We used a machine-learned model to estimate what the named method would give for every value below; these are not calculations or measurements. Some random noise has been added.

With estimated HSE06, the binding energy of the complex for neutral pair from neutral constituents (energy cost of separating the pair) for Ag on Mg's site next to H on O's site in MgO (Fm-3m) is 2.7 eV.
What does estimated r2SCAN give for the segregation energy (minimum dopant energy over interface sites minus its energy within the semiconductor) of one vanadium atom in an interstitial position at the interface between HfSn and Si(100) (remark: an idealized interface)? about -2.5 eV.
If estimated HSE06 is used for a single Mo adatom with an extra N atom on the monolayer as its nearest neighbour in ML MoSe₂, the resulting pair binding strength (energy by which the neutral pair lies below its separate neutral constituents) is 2.4 eV.
This section concerns the N2SiV cluster in diamond-cubic Ge (Fd-3m), whose total complex binding energy (summed formation energies of the neutral constituents minus that of the neutral cluster) in estimated HSE06 is 2.9 eV.
Note on Ga on Sc's site next to Sr on Sc's site in cubic Sc2O3 (Ia-3): binding energy for neutral defects (positive = bound) with estimated HSE06 is about 0.75 eV.
Note that the estimated HSE06 binding energy Eb (neutral defects, positive if bound) for the N-Co pair (N(Si)–Co(Ge)) in zinc-blende SiGe (long-range-ordered alloy) is 1.6 eV.
Result for YIn₃ on Si(110) with the S-on-Si substitution at the interface (remark: an idealized interface), estimated r2SCAN level, bulk-to-interface transfer energy (dopant energy at the best interface site minus that in the semiconductor): -3.15 eV.
The estimated r2SCAN+rVV10 prediction for the relaxed work of separation (impurity left on the energetically preferred surface) of an interface holding 6.2 atoms/nm² of F between Cu(001) and MgB₂(101̄1) (remark: this method has passed no lab check, and failed one on pairs that react) is 0.70 J m-2.
The estimated r2SCAN functional places the segregation energy per dopant atom for substitutional Bi where Ni₅Ga₃ (relaxed from COD 1523251) meets Si(100) (remark: an idealized interface) at -0.9 eV.
With exchange and correlation described by estimated HSE06, the E_bind (neutral defects, energy released on pairing) for the Te_O–C_i center in rutile GeO2 (P42/mnm) is about 0.2 eV.
Next is the complex formed by a gold-on-silicon substitution and a cadmium-on-germanium substitution (AuSi–CdGe) in zinc blende Si0.5Ge0.5 (an ordered alloy), where estimated HSE06 puts the Eb (neutral defects, positive means attraction) at 1.02 eV.
Modelling Te on a host lattice site at an interface site in the Bi (arsenic type)/Si(111) stack (remark: an idealized interface) with estimated r2SCAN, one finds that the interface segregation energy is about -2.0 eV.
According to estimated HSE06, the interstitial-to-cluster binding energy for Ge (germanium) containing an interstitial O atom attached to a single Be3V defect (remark: all defects neutral) equals 3.5 eV.
Evaluating the segregation energy (energy change on moving the dopant from inside the semiconductor to its most stable interface site) for Mg on a host lattice site at the interface that Si(111) forms with VGe₂ (CrSi2 type) (remark: an idealized interface) with estimated r2SCAN gives about -3.3 eV.
